{"compound": "rhombohedral CaVAgF12", "space_group": "#160", "method": "ML-HSE06", "estimated band gap [eV]": 2.65}
{"compound": "AuSn3Te2", "space_group": "I4/mmm", "method": "ML-HSE06", "estimated band gap [eV]": 0.00}
{"compound": "rhombohedral La2Al2NO", "space_group": "#160", "method": "ML-HSE06", "estimated band gap [eV]": 0.00}
{"compound": "trigonal WOS", "space_group": "#164", "method": "ML-DD-r2SCANH with spin-orbit coupling", "estimated band gap [eV]": 1.76}
{"compound": "monoclinic NaSrAlP2", "space_group": "#12", "method": "ML-HSE06", "estimated band gap [eV]": 1.75}
{"compound": "monoclinic AgAlMo2O8", "space_group": "#15", "method": "ML-HSE06", "estimated band gap [eV]": 3.91}
{"compound": "orthorhombic RaTm2Se4", "space_group": "#62", "method": "ML-HSE06", "remark": "4f levels left out", "estimated band gap [eV]": 2.23}
{"compound": "Ba2Zn2GaAs3Pd2", "space_group": "P-4m2", "method": "ML-HSE06", "estimated band gap [eV]": 0.00}